| Compound | Theory | Remark | Separation work [J/m²] |
|---|---|---|---|
| δ-Ni₂Si(100) on a tetragonal CaMoO₄(001) substrate | ML-r²SCAN+rVV10 | this method failed a lab check | 1.15 |
| hexagonal Zn(0001) on a cubic Mg₃NF₃(100) substrate | ML-r²SCAN+rVV10 | this method failed a lab check | 0.74 |